Rough figures, taken from calculations and perturbed at random.

The pair binding energy for neutral pair from neutral constituents (positive means attraction) that approximate HSE assigns to the V(Ge)–N(Ge) complex in Ge-I is 2.05 eV.
The trap level Et − Ev (+/-) for the Zr(La) defect in hexagonal La2O3, according to approximate r²SCAN, is 3.52 eV.
Q: What is the approximate r2SCAN+rVV10 unrelaxed work of adhesion for monolayer GaS on Zn(0001)? A: about 0.1 J m⁻².
Note on F on O's site next to a vacancy of O in alpha-quartz GeO2 (P3121): trap level Et − Ev (+/-) with approximate r²SCAN is about 3.48 eV.
For the O(N)–C(Si) complex in beta-Si3N4 (remark: the host may rearrange around O_N(0)), approximate PBE0 gives the pair binding energy for (C(Si)-O(N))^× formed from C(Si)^× + O(N)^× (positive means attraction) as about 2.3 eV.
The pair binding energy for (N(O)-P(Si))^•• formed from N(O)^• + P(Si)^• (positive means attraction) that approximate HSE assigns to N on O's site next to P on Si's site in HfSiO4 (I41/amd) is -0.53 eV.
Note on a (11-23) ruthenium grain boundary (form 2) with both the spacious and the compressed lattice site vacant: segregation energy per defect with approximate r²SCAN is -1.2 eV.
When interfacial P-site S in the In0.5Al0.5P/In0.5Ga0.5P(001) heterostructure (1.55×10¹⁴ cm⁻²) is treated with approximate HSE, the bulk-to-interface segregation energy ΔE_seg (In0.5Ga0.5P bulk reference) is about -0.08 eV.
In approximate r²SCAN, the pair binding energy for (Ga(Zn)-O(i))′ formed from Ga(Zn)^• + O(i)′′ (positive means attraction) associated with Ga on Zn's site next to interstitial O in InGaZnO4 (P2/m, an ordered alloy) is 1.06 eV.
In the case of Zr on Y's site next to interstitial O in cubic Y2O3 (Ia-3), the pair binding energy for (Zr(Y)-O(i))^• formed from Zr(Y)^• + O(i)^× (positive means attraction) from approximate PBE0 is 0.26 eV.
Approximate r2SCAN+rVV10 with HSE06 band edges predicts the ΔEc (Mo0.75W0.25Se2 relative to BiITe) for 1L-MoxW1−xSe2 (x = 0.75)/1L-BiITe to be about 0.74 eV.
Approximate HSE predicts the metastable trap level Et − Ev (2+/+) for the V(O)–Sb(Sn) complex in cassiterite (SnO2) to be 1.7 eV.
